Estimates from a network trained on simulations (not first-principles results):

| Crystal | Method | Remark | Work per unit area to separate the interface without relaxation [J m-2] |
|---|---|---|---|
| a-ZrO$_{2}$/crystalline AlTiN$_{2}$ interface, interfacial oxygen 4.5 nm⁻² | ML-DFT (r2SCAN) | a learned potential made the glass | 5.53 |
| a-HfO$_{2}$/IrZn interface | ML-DFT (r2SCAN) | a learned potential made the glass | 1.48 |
| a-HfO$_{2}$/crystalline Ta$_{3}$WN$_{4}$ interface, interfacial oxygen 4.5 nm⁻² | ML-DFT (r2SCAN) | a learned potential made the glass | 4.30 |
| a-HfO$_{2}$/crystalline Sc$_{3}$TaN$_{4}$ interface, interfacial oxygen 2 nm⁻² | ML-DFT (r2SCAN) | a learned potential made the glass | 4.00 |
| a-ZrO$_{2}$/PtY interface | ML-DFT (r2SCAN) | a learned potential made the glass | 3.14 |
| a-HfSiO$_{4}$/WHf interface | ML-DFT (r2SCAN) | a learned potential made the glass | 2.69 |
| crystalline Zr3ScC4 on amorphous HfO2 with 2 O/nm² between them | ML-DFT (r2SCAN) | a learned potential made the glass | 3.85 |
| crystalline Pt3NiC4 on amorphous ZrO2 | ML-DFT (r2SCAN) | a learned potential made the glass | 1.93 |
| Ti3Co on amorphous ZrO2 | ML-DFT (r2SCAN) | a learned potential made the glass | 4.21 |
| RuTi on amorphous Al2O3 | ML-DFT (r2SCAN) | a learned potential made the glass | 2.86 |
| Mn3Zn on amorphous ZrO2 | ML-DFT (r2SCAN) | a learned potential made the glass | 1.66 |
| a-ZrO$_{2}$/ReNb interface | ML-DFT (r2SCAN) | a learned potential made the glass | 3.30 |
| largely disordered Zr3Os on amorphous HfO2 with 7 O/nm² between them | ML-DFT (r2SCAN) | a learned potential made the glass | 3.53 |
| a-Al$_{2}$O$_{3}$/Mg$_{3}$Zr interface | ML-DFT (r2SCAN) | a learned potential made the glass | 1.62 |
| a-Al$_{2}$O$_{3}$/crystalline MoNi interface | ML-DFT (r2SCAN) | a learned potential made the glass | 2.27 |
| crystalline SbRu on amorphous HfO2 with 7 O/nm² between them | ML-DFT (r2SCAN) | a learned potential made the glass | 2.00 |
| a-Al$_{2}$O$_{3}$/HfIn interface | ML-DFT (r2SCAN) | a learned potential made the glass | 1.06 |
| a-Al$_{2}$O$_{3}$/AgIr interface | ML-DFT (r2SCAN) | a learned potential made the glass | 0.67 |
| a-SiO$_{2}$/crystalline YZrN$_{2}$ interface | ML-DFT (r2SCAN) | a learned potential made the glass | 1.64 |
| a-Al$_{2}$O$_{3}$/VNb interface | ML-DFT (r2SCAN) | a learned potential made the glass | 3.00 |
| a-SiO$_{2}$/PtTl interface | ML-DFT (r2SCAN) | a learned potential made the glass | 0.07 |
| largely disordered TiZr on amorphous Al2O3 with 4.5 O/nm² between them | ML-DFT (r2SCAN) | a learned potential made the glass | 3.15 |
| Y3Zr on amorphous ZrO2 | ML-DFT (r2SCAN) | a learned potential made the glass | 4.60 |
| HfMg on amorphous ZrO2 | ML-DFT (r2SCAN) | a learned potential made the glass | 2.66 |
| a-Al$_{2}$O$_{3}$/IrPt interface, interfacial oxygen 4.5 nm⁻² | ML-DFT (r2SCAN) | a learned potential made the glass | 1.66 |
| Mo3Si on amorphous Al2O3 | ML-DFT (r2SCAN) | a learned potential made the glass | 1.62 |
| a-SiO$_{2}$/ScSb interface | ML-DFT (r2SCAN) | a learned potential made the glass | 0.87 |
| crystalline TaV on amorphous ZrO2 with 2 O/nm² between them | ML-DFT (r2SCAN) | a learned potential made the glass | 3.91 |
| a-HfO$_{2}$/Co$_{3}$La interface | ML-DFT (r2SCAN) | a learned potential made the glass | 2.52 |
| a-SiO$_{2}$/crystalline Hf$_{3}$TiC$_{4}$ interface | ML-DFT (r2SCAN) | a learned potential made the glass | 1.02 |
| a-SiO$_{2}$/CaRu interface | ML-DFT (r2SCAN) | a learned potential made the glass | 2.09 |
| a-ZrO$_{2}$/crystalline Mo$_{3}$Ga interface | ML-DFT (r2SCAN) | a learned potential made the glass | 2.26 |